Estimated by a model fitted to DFT

According to ML-predicted r2SCAN+rVV10, Pmn21 AgCu2PS4(010) with a P63/mmc C(0001) overlayer (remark: this method failed a lab check: work of separation) has a work of separation of 0.3 J/m². At the ML-predicted r2SCAN+rVV10 level, Pm-3m YMg(110) with a C2/m Pt3Si(110) overlayer shows a work of separation of 3.8 J/m². At the ML-predicted r2SCAN+rVV10 level, P63/mmc Hf(10-11) with a Fm-3m ZrC(100) overlayer shows a work of separation of 3.3 J/m². According to ML-predicted r2SCAN+rVV10, R-3 Mo3Te4(10-11) with a Cmcm NbB(010) overlayer has a work of separation of 2.6 J/m². At the ML-predicted r2SCAN+rVV10 level, P63/mmc YCuO2(10-10) with a F-43m AlP(100) overlayer shows a work of separation of 1.4 J/m². According to ML-predicted r2SCAN+rVV10, P6/mmm ThNi2(10-10) on Fm-3m Pb(111) has a work of separation of 2.4 J/m². At the ML-predicted r2SCAN+rVV10 level, Pm-3m RbCaF3(100) with an I41/amd Zr9S2(001) overlayer (remark: this method failed a lab check: work of separation) shows a work of separation of 0.9 J/m². According to ML-predicted r2SCAN+rVV10, R-3c AlF3(01-12) with a P-62m Pt2Ge(10-10) overlayer (remark: this method failed a lab check: work of separation) has a work of separation of 0.4 J/m². According to ML-predicted r2SCAN+rVV10, R-3c LaAlO3(01-12) on Pnma MoO3(100) has a work of separation of 0.5 J/m². According to ML-predicted r2SCAN+rVV10, Pm-3m YZn(111) on P3121 GeO2(10-11) (remark: this method failed a lab check: work of separation) has a work of separation of 3.1 J/m². At the ML-predicted r2SCAN+rVV10 level, I4/mmm Ba2SnO4(001) with an I4/mmm In(001) overlayer (remark: this method failed a lab check: work of separation) shows a work of separation of 0.6 J/m². According to ML-predicted r2SCAN+rVV10, P21/c Co2Al9(001) with a Pm-3m HfRu(100) overlayer has a work of separation of 5.8 J/m². According to ML-predicted r2SCAN+rVV10, Fm-3m NbC(100) with a Fm-3m CoSi2(111) overlayer has a work of separation of 2.3 J/m². According to ML-predicted r2SCAN+rVV10, Pm-3m CsCl(100) with an I4/mcm Ta2Ni(110) overlayer (remark: this method failed a lab check: work of separation) has a work of separation of 1 J/m². At the ML-predicted r2SCAN+rVV10 level, I4/m Ti5Se4(110) on P-3m1 CaCd2P2(10-11) (remark: this method failed a lab check: work of separation) shows a work of separation of 0.8 J/m². At the ML-predicted r2SCAN+rVV10 level, Pm-3m YbPd(110) on P-3m1 SiTe2(0001) shows a work of separation of 1.8 J/m². According to ML-predicted r2SCAN+rVV10, I-42d ZnGeAs2(100) with a Cmc21 SrBi2Ta2O9(100) overlayer has a work of separation of 0.8 J/m². At the ML-predicted r2SCAN+rVV10 level, P42/mnm GeO2(110) on F-43m CdSe(110) shows a work of separation of 0.9 J/m². At the ML-predicted r2SCAN+rVV10 level, F-43m CdS(110) on P-4m2 AlInP2(100) [zincblende (110)] shows a work of separation of 1.8 J/m². At the ML-predicted r2SCAN+rVV10 level, P2/c YTaO4(001) with a C2/m As2Te3(001) overlayer shows a work of separation of 0.3 J/m². At the ML-predicted r2SCAN+rVV10 level, Im-3m Fe(100) on P-3m1 SrZn2P2(10-11) (remark: this method failed a lab check: work of separation) shows a work of separation of 2.4 J/m². At the ML-predicted r2SCAN+rVV10 level, P63mc MgTe(10-10) on R-3m RbLuO2(10-14) shows a work of separation of 0.9 J/m². At the ML-predicted r2SCAN+rVV10 level, I-4 ZnGa2Te4(100) on Pm-3m KZnF3(100) shows a work of separation of 0.2 J/m². At the ML-predicted r2SCAN+rVV10 level, Fm-3m Pt(110) with a P63/mmc Ti2AlC(0001) overlayer shows a work of separation of 5.9 J/m².